Surrogate-model predictions for materials that may not exist:

Calculations on face-centered cubic Th(100) grown on orthorhombic Ru$_4$Si$_3$(001) with ML-r2SCAN+rVV10 (remark: this method failed a lab check) yield a work of separation (WoS) of 3.87 J m⁻². With ML-r²SCAN, we obtain for Co5Ti3O12 (C2/c) a formation enthalpy of -2.14 eV atom⁻¹. With ML-r²SCAN, we obtain for Zn$_3$Yb$_2$Ge$_3$ (C2/m, monoclinic) a B$_0$ of 71 GPa. With ML-r2SCAN+U+rVV10, we obtain for Ta$_2$CoF$_{12}$ (P$\bar{1}$, triclinic) (remark: without LO-TO splitting) a highest phonon wavenumber at q = 0 (without LO–TO splitting) of 750 cm-1. With ML-r2SCAN+rVV10, we obtain for ML SnSe$_2$ contacted by CuZn(110) an unrelaxed W$_{sep}$ of 3.77 J m⁻². Calculations on a film of body-centered cubic Mo(100) on rhombohedral KSmS$_2$(0001) with ML-r2SCAN+rVV10 with HSE06 band edges (remark: this method failed a lab check; 4f levels left out) yield an n-SBH of 2.60 eV. With ML-r2SCAN+rVV10, we obtain for B$_2$TeO$_5$ (Cccm, orthorhombic) a shear modulus of elasticity of 40.0 GPa. Calculations on ThO$_2$(H$_2$PO$_2$)$_2$·H$_2$O (P2$_1$/c, monoclinic) with ML-HSE yield a predicted bandgap of 7.24 eV.